Machine-learning estimates, not calculations

ML-HSE06 run on cubic C (space group #227), substitutional hydrogen atom adjacent to a substitutional potassium atom (remark: shallow levels aren't counted) finished: transition level below conduction band (-3/-4) = 0.69 eV